Estimated by a model fitted to DFT

TiS2(0001) [P-3m1] on top of ZnTe(110) [F-43m] by ML-r²SCAN+rVV10 -> separation work 0.2 J/m²
Ta2N(0001) [P-31m] on top of BaAl2O4(0001) [P6322] by ML-r²SCAN+rVV10 (remark: this method failed a lab check: work of separation) -> separation work 2.7 J/m²
Pd(100) [Fm-3m] on top of ScB2(10-11) [P6/mmm] by ML-r²SCAN+rVV10 -> separation work 4 J/m²
Pnma TiSi(001) on P63/mmc GaS(0001) by ML-r²SCAN+rVV10 (remark: this method failed a lab check: work of separation) -> separation work 0.8 J/m²
Tm(0001) [P63/mmc] on top of Pt2Si(112) [I4/mmm] by ML-r²SCAN+rVV10 -> separation work 4.4 J/m²
InGaN2(010) [Pmc21] [wurtzite (10-10)] on top of La4Ti3O12(0001) [R-3] by ML-r²SCAN+rVV10 -> separation work 1.3 J/m²
SnO(001) [P4/nmm] on top of Cs2TeBr6(100) [Fm-3m] by ML-r²SCAN+rVV10 -> separation work 0.2 J/m²
W(110) [Im-3m] on top of SrTe(100) [Fm-3m] by ML-r²SCAN+rVV10 (remark: this method failed a lab check: work of separation) -> separation work 1.2 J/m²
ScSi(010) [Cmcm] on top of NdPt2(110) [Fd-3m] by ML-r²SCAN+rVV10 -> separation work 3.2 J/m²
NbGe2(10-10) [P6222] on top of LiAlGe(110) [F-43m] by ML-r²SCAN+rVV10 (remark: this method failed a lab check: work of separation) -> separation work 1.7 J/m²
Ba2ZnN2(101) [I4/mmm] on top of BN(0001) [P63/mmc] by ML-r²SCAN+rVV10 -> separation work 0.3 J/m²
LuMg(111) [Pm-3m] on top of Ti2GaN(0001) [P63/mmc] by ML-r²SCAN+rVV10 -> separation work 2.9 J/m²
V3S(110) [I-42m] on top of TiSe2(0001) [P-3m1] by ML-r²SCAN+rVV10 -> separation work 1.6 J/m²
Mo2N(001) [I41/amd] on top of MgCu2(100) [Fd-3m] by ML-r²SCAN+rVV10 -> separation work 2.8 J/m²
P21/c Ba3As14(010) on P-3m1 Ba3MgNb2O9(11-20) by ML-r²SCAN+rVV10 -> separation work 0.9 J/m²
P63/mmc Zn(10-10) on P6/mmm La10Si8O3(10-10) by ML-r²SCAN+rVV10 -> separation work 1.8 J/m²
Fm-3m Ir(111) on Fm-3m LaS(100) by ML-r²SCAN+rVV10 -> separation work 2.8 J/m²
BaS(100) [Fm-3m] on top of La2O2Se(01-11) [P-3m1] by ML-r²SCAN+rVV10 -> separation work 0.5 J/m²
BaTiO3(100) [Amm2] on top of MnO2(100) [P42/mnm] by ML-r²SCAN+rVV10 -> separation work 1.3 J/m²
Ni(001) bonded to ZnTiO3(10−14) by ML-r²SCAN+rVV10 (remark: this method failed a lab check: a work of adhesion's change between two substrates) -> ideal work of separation (W_sep) 1.8 J/m²
TiSi2(001) [Fddd] on top of MgAg(111) [Pm-3m] by ML-r²SCAN+rVV10 -> separation work 2.2 J/m²
MnPt(101) [P4/mmm] on top of Cu3Sn(100) [Pmmn] by ML-r²SCAN+rVV10 -> separation work 3.1 J/m²
P6/mmm LaGa2(10-11) on Cmcm YGe3(010) by ML-r²SCAN+rVV10 -> separation work 2 J/m²
Pnma PtSi(101) on C2/m Ni3Sn4(100) by ML-r²SCAN+rVV10 -> separation work 3 J/m²